ML estimates for known or invented materials:

| Formula | Method | Remark | Work of separation W_sep [J m⁻²] |
|---|---|---|---|
| film of Zr(0001) on NbO2(100) (P4_2/mnm) | ML-r2SCAN+rVV10 | this method failed a lab check | 3.39 |